Properties predicted by machine learning (not calculations):

Q: What does ML-r2SCAN+rVV10 with HSE06 band edges give for Fm-3m ScSe(100) on P6322 CaTa4O11(11-22) (remark: this method failed a lab check)?
A: The n-type SBH is 0.52 eV.

Task: estimate the ML-r2SCAN+rVV10 with HSE06 band edges result for a TiSi2(021) (Cmcm) contact on AlF3(01-12) (remark: this method failed a lab check).
Answer: n-type SBH 3.01 eV

Task: estimate the ML-r2SCAN+rVV10 with HSE06 band edges result for a Bi(01-12) contact on MgS(100) (remark: this method failed a lab check).
Answer: n-type SBH 1.93 eV

Task: estimate the ML-r2SCAN+rVV10 with HSE06 band edges result for a TiAl(110) contact on CaO(100), coincidence cell 2 (remark: this method failed a lab check).
Answer: n-type SBH 1.43 eV

Task: estimate the ML-r2SCAN+rVV10 with HSE06 band edges result for a LaZn(111) contact on In2O3(100) (remark: this method failed a lab check).
Answer: n-type SBH -0.71 eV

Task: estimate the ML-r2SCAN+rVV10 with HSE06 band edges result for an Au(111) contact on LaYO3(100) (remark: this method failed a lab check).
Answer: n-type SBH 3.77 eV

Q: What does ML-r2SCAN+rVV10 with HSE06 band edges give for a Gd2BiO2(001) contact on Te(10-10) (remark: this method failed a lab check; 4f levels left out)?
A: The n-type SBH is 0.31 eV.

Task: estimate the ML-r2SCAN+rVV10 with HSE06 band edges result for Pm-3m LaSn3(110) on I-42d MgSnO2(110) (remark: this method failed a lab check).
Answer: n-type SBH 0.72 eV

Task: estimate the ML-r2SCAN+rVV10 with HSE06 band edges result for a Mo(100) contact on NaN3(11-20), coincidence cell 2 (remark: this method failed a lab check).
Answer: n-type SBH 1.75 eV

Task: estimate the ML-r2SCAN+rVV10 with HSE06 band edges result for a ZrTe(11-20) contact on TiP2S6(110) (remark: this method failed a lab check).
Answer: n-type SBH 0.45 eV

Task: estimate the ML-r2SCAN+rVV10 with HSE06 band edges result for Cmcm SrSn(010) on P-3m1 ZrS2(0001) (remark: this method failed a lab check).
Answer: n-type SBH 0.25 eV

Q: What does ML-r2SCAN+rVV10 with HSE06 band edges give for a NdPt2(100) contact on TiO2(112) (I41/amd) (remark: this method failed a lab check; 4f levels left out)?
A: The n-type SBH is 0.18 eV.

Task: estimate the ML-r2SCAN+rVV10 with HSE06 band edges result for Fm-3m Pd(110) on P-4m2 InGaP2(100) [zincblende (110)] (remark: this method failed a lab check).
Answer: n-type SBH 0.98 eV

Q: What does ML-r2SCAN+rVV10 with HSE06 band edges give for a NdGa2(0001) contact on Cu2CdSiTe4(001) (remark: this method failed a lab check; 4f levels left out)?
A: The n-type SBH is 0.59 eV.

Q: What does ML-r2SCAN+rVV10 with HSE06 band edges give for a MnIr(101) contact on InTaO4(010) (remark: this method failed a lab check)?
A: The n-type SBH is 1.67 eV.

Task: estimate the ML-r2SCAN+rVV10 with HSE06 band edges result for a Pt3Te4(0001) contact on CdTe(110) (remark: this method failed a lab check).
Answer: n-type SBH 0.52 eV

Task: estimate the ML-r2SCAN+rVV10 with HSE06 band edges result for a ThTe(110) contact on BeTe(110) (remark: this method failed a lab check).
Answer: n-type SBH 0.99 eV

Q: What does ML-r2SCAN+rVV10 with HSE06 band edges give for a ScNi2(100) contact on MoSe2(0001) (remark: this method failed a lab check)?
A: The n-type SBH is 0.57 eV.

Task: estimate the ML-r2SCAN+rVV10 with HSE06 band edges result for a Pd2B(010) contact on CdO(100) (remark: this method failed a lab check).
Answer: n-type SBH -0.75 eV

Task: estimate the ML-r2SCAN+rVV10 with HSE06 band edges result for a Nb5B6(010) contact on WSe2(0001) (remark: this method failed a lab check).
Answer: n-type SBH 0.49 eV

Q: What does ML-r2SCAN+rVV10 with HSE06 band edges give for a Ca(111) contact on SiO2(001) (P43212) (remark: this method failed a lab check)?
A: The n-type SBH is 1.81 eV.

Task: estimate the ML-r2SCAN+rVV10 with HSE06 band edges result for a Hf(0001) contact on Ba2HfS4(110), coincidence cell 2 (remark: this method failed a lab check).
Answer: n-type SBH -0.66 eV

Task: estimate the ML-r2SCAN+rVV10 with HSE06 band edges result for P213 PdGa(100) on Pnma YF3(010) (remark: this method failed a lab check).
Answer: n-type SBH 3.59 eV

Q: What does ML-r2SCAN+rVV10 with HSE06 band edges give for a HfN(100) contact on Ag2GeO3(011) (remark: this method failed a lab check)?
A: The n-type SBH is -0.12 eV.

Task: estimate the ML-r2SCAN+rVV10 with HSE06 band edges result for Pbcn Mo2C(010) on R-3m GeSb2Te4(0001) (remark: this method failed a lab check).
Answer: n-type SBH 0.04 eV

Task: estimate the ML-r2SCAN+rVV10 with HSE06 band edges result for Fm-3m Au(111) on I-42d CuGaSe2(110) (remark: this method failed a lab check).
Answer: n-type SBH 0.63 eV

Task: estimate the ML-r2SCAN+rVV10 with HSE06 band edges result for a Sr(10-11) contact on Li3P(0001) (remark: this method failed a lab check).
Answer: n-type SBH -0.24 eV

Q: What does ML-r2SCAN+rVV10 with HSE06 band edges give for a Tl(10-10) contact on CaSO4(100) (remark: this method failed a lab check)?
A: The n-type SBH is 3.01 eV.

Task: estimate the ML-r2SCAN+rVV10 with HSE06 band edges result for P63/mmc Be(0001) on Pnma SrCaGe(100), fit 3 (remark: this method failed a lab check).
Answer: n-type SBH 0.80 eV

Q: What does ML-r2SCAN+rVV10 with HSE06 band edges give for a LaS(100) contact on orthorhombic SrZrO3(010) (remark: this method failed a lab check)?
A: The n-type SBH is 0.37 eV.

Task: estimate the ML-r2SCAN+rVV10 with HSE06 band edges result for Fm-3m Ca(100) on R3m KNO3(11-20) (remark: this method failed a lab check).
Answer: n-type SBH 0.68 eV

Q: What does ML-r2SCAN+rVV10 with HSE06 band edges give for a NiSi2(111) contact on RuSi(110) (remark: this method failed a lab check)?
A: The n-type SBH is 0.39 eV.